Output of a DFT surrogate for possibly hypothetical materials (not simulated directly):

MgRu3B4 (space group No. 63) / ML-DFT-r2SCAN / unscreened plasma energy (minimum over polarisation directions): 1.87 eV
ScAl7N (space group P4/nmm) / ML-DFT-r2SCAN / average volume per atom: 15.9 A^3/atom
Tb9MgGa26Rh (space group No. 2) / ML-DFT-r2SCAN / largest principal value of ωp: 3.84 eV
CsScTe2 (space group No. 194) / ML-r2SCAN+rVV10 / predicted lowest direct bandgap: 1.71 eV
TiPtNi2 (space group Cmcm) / ML-DFT-r2SCAN / interband contribution to ε2 at 0.75 eV: 31.5
NaPdPS4 (space group Cccm) / ML-r2SCAN+rVV10 / electron density-of-states effective mass: 1.14 m_e
P-3m1 Pr2O2S(01-11) on R-3m Sb(0001) / ML-r2SCAN+rVV10 / shortest nearest-neighbor distance across the interface: 3.03 Å